# Machine-learning estimates for known or invented materials

[ML-r2SCAN+U] Cd3P4N2O18 (Pa-3, no. 205): gravimetric heat capacity at constant volume (298 K) = 0.56 J/g·K